ML-r2SCAN meta-GGA gives the Rh4 Sc3 Zn1(10-10) surface [R-3m, No. 166] a work function φ of 3.74 eV.

ML-HSE06 hybrid DFT predicts that Ge7 Se7 Ti1 Y13 [R3, No. 146] has a predicted bandgap of 0.00 eV.